formula  functional  remark  result
CsCl-type NdCd(100)/orthorhombic InS(010) interface  ML-r2SCAN+rVV10  this method failed a lab check  W$_{sep}$ 2.9 J/m²
ZrRh$_{3}$/Ga$_{2}$AsP(001) interface  ML-DFT (r2SCAN)  -  interfacial energy 0.0 J/m²